Neural-network predictions for real and hypothetical materials (not calculations):

With ML-HSE06 hybrid DFT, we obtain for a Na₃Cd₂SbO₆(011) slab (Fddd) (from the bulk band edges) an ionisation energy of 5.6 eV.

With ML-HSE06 hybrid DFT, we obtain for a MgC₄N₆(001) slab (Pnma) (from the bulk band edges) an ionisation energy of 8.0 eV.